Crystal & Space group & Theory & Phonon free energy F$_{ph}$(600 K) [meV per atom] \\
\hline
Ca2 O7 V2 & C2/m, #12 & ML-DFT (r2SCAN) & -47 \\
C1 Ta3 Zr3 & Fd-3m, #227 & ML-DFT (r2SCAN) & -153 \\
As1 Au1 Ba1 Sr1 & F-43m, #216 & ML-r2SCAN+rVV10 & -263 \\
Cu1 Ge4 O10 Sr1 & P4/ncc, #130 & ML-DFT (r2SCAN) & -45 \\
Cd3 Dy1 Na1 Te7 & P4/nbm, #125 & ML-r2SCAN+rVV10 & -248 \\
B1 Er1 O3 & P-1, #2 & ML-DFT (r2SCAN) & -3 \\
F1 In1 O4 Sc2 & P3, #143 & ML-DFT (r2SCAN) & -47 \\
Ca1 In1 & I4/mmm, #139 & ML-DFT (r2SCAN) & -212 \\
Br1 I6 Se2 Zn3 & P-1, #2 & ML-r2SCAN+rVV10 & -251 \\
ordered Hf$_{0.5}$Zr$_{0.5}$S$_3$ & Pm, #6 & ML-r2SCAN+rVV10 & -108 \\
Sc2 Se1 Si1 & R-3m, #166 & ML-DFT (r2SCAN) & -120 \\
Co4 Si7 Zr4 & I4/mmm, #139 & ML-DFT (r2SCAN) & -82 \\
Cu3 Ir2 S10 Th2 Tl1 & C2/c, #15 & ML-r2SCAN+rVV10 & -146 \\
KCaVO4 & Cmcm & ML-DFT (r2SCAN) & -66 \\
F6 Hg1 Pb2 & Immm, #71 & ML-DFT (r2SCAN) & -168 \\
Ag1 Ba1 La1 Se1 Te2 & Cmcm, #63 & ML-r2SCAN+rVV10 & -239 \\
Ir1 O6 Pd1 Sr1 & P-31c, #163 & ML-DFT (r2SCAN) & -49 \\
Fe1 O4 Ta1 & C2/m, #12 & ML-DFT (r2SCAN) & -40 \\
B1 O3 V1 & P2$_1$/c, #14 & ML-r2SCAN+U & 29 \\
Bi2 Hf1 O12 Pt1 Y2 Zn2 & P2$_1$/c, #14 & ML-DFT (r2SCAN) & -73 \\
La4 Mg1 Mo2 O12 & R3m, #160 & ML-r2SCAN+U & -66 \\
F2 Li1 O2 P1 & C2/c, #15 & ML-DFT (r2SCAN) & -24 \\
As1 Br1 Co2 O4 & P2$_1$/m, #11 & ML-r2SCAN+U & -70 \\
Zn2 Zr17 & R-3m, #166 & ML-DFT (r2SCAN) & -184 \\